Surrogate-model predictions

{"formula": "YB12(110) deposited on β-W(110)", "xc": "ML-estimated r²SCAN+rVV10", "work of separation [J/m²]": 6.81}